Surrogate-model predictions

the hexagonal Ho (0001)/orthorhombic Sr₂PdO₃ (001) interface was studied in estimated r2SCAN+rVV10 (remark: this method failed a lab check: work of separation), where its ideal work of separation equals 2.3 J m-2.

Within estimated r2SCAN+rVV10, the hexagonal Zr (101̄1)/tetragonal YSi₂ (001) interface is found to have an ideal work of separation of 3.6 J m-2.

the bcc Nb (110)/cubic Laves phase PrPt₂ (111) interface was studied in estimated r2SCAN+rVV10, where its ideal work of separation equals 3.5 J m-2.

P6/mmm HfB2(10-11) on P41212 TeO2(100) was studied in estimated r2SCAN+rVV10 (remark: this method failed a lab check: work of separation), where its ideal work of separation equals 1.5 J m-2.

the body-centered tetragonal In (001)/monoclinic NbAs₂ (201̄) interface was studied in estimated r2SCAN+rVV10, where its ideal work of separation equals 1.6 J m-2.

Within estimated r2SCAN+rVV10, the orthorhombic ScGe (001)/fcc Cu (110) interface is found to have an ideal work of separation of 2.5 J m-2.

Fd-3m HfMo2(100) on P-421c Pd4Se(001) was studied in estimated r2SCAN+rVV10, where its ideal work of separation equals 5.5 J m-2.

the cubic FeRh (100)/hexagonal NbSe₂ (0001) interface was studied in estimated r2SCAN+rVV10, where its ideal work of separation equals 2.4 J m-2.

Co(0001) on HfN(001) (rock salt structure) was studied in estimated r2SCAN+rVV10 (remark: this method has passed no lab check, and failed one on pairs that react), where its ideal work of separation equals 3.3 J m-2.

the hcp Tl (101̄1)/trigonal AgScSe₂ (101̄0) interface was studied in estimated r2SCAN+rVV10 (remark: this method failed a lab check: work of separation), where its ideal work of separation equals 0.6 J m-2.

Within estimated r2SCAN+rVV10, the cubic YSe (100)/fcc Pd (110) interface is found to have an ideal work of separation of 3.4 J m-2.

Within estimated r2SCAN+rVV10, the tetragonal WB (112)/tetragonal MnPd (001) interface is found to have an ideal work of separation of 4.1 J m-2.

Within estimated r2SCAN+rVV10, the cubic Mo₃Ga (110)/bcc Mo (100) interface is found to have an ideal work of separation of 5.4 J m-2.

Within estimated r2SCAN+rVV10, Fm-3m Ca(110) on Pm-3m LaPd3(100) is found to have an ideal work of separation of 3 J m-2.

the B2 VTc (110)/cubic FeNi₃ (110) interface was studied in estimated r2SCAN+rVV10, where its ideal work of separation equals 5.2 J m-2.

Within estimated r2SCAN+rVV10, the orthorhombic CrB (010)/D0a TaNi₃ (001) interface is found to have an ideal work of separation of 5.1 J m-2.

Within estimated r2SCAN+rVV10, C2/m Ga2O3(100) on R-3m KNdS2(10-14) is found to have an ideal work of separation of 0.5 J m-2.

Within estimated r2SCAN+rVV10, F-43m AlP(111)B on F-43m AlAs(111)A is found to have an ideal work of separation of 2.8 J m-2.

Within estimated r2SCAN+rVV10, I4/mmm TiH2(101) on F-43m GaP(110) (remark: this method failed a lab check: work of separation) is found to have an ideal work of separation of 1.1 J m-2.

the cubic AcH₂ (110)/cubic SrTl (100) interface was studied in estimated r2SCAN+rVV10, where its ideal work of separation equals 1.3 J m-2.

Within estimated r2SCAN+rVV10, R-3m B6As(0001) on I-42d MgGeAs2(100) is found to have an ideal work of separation of 2.2 J m-2.

the cubic FeSi (110)/tetragonal BiOI (001) interface was studied in estimated r2SCAN+rVV10, where its ideal work of separation equals 0.3 J m-2.

Within estimated r2SCAN+rVV10, the tetragonal CdSnAs₂ (101)/trirutile Bi₂MgO₆ (101) interface is found to have an ideal work of separation of 1.8 J m-2.

Within estimated r2SCAN+rVV10, the antifluorite Li₂O (111)/monoclinic Ta₂O₅ (100) interface is found to have an ideal work of separation of 1.1 J m-2.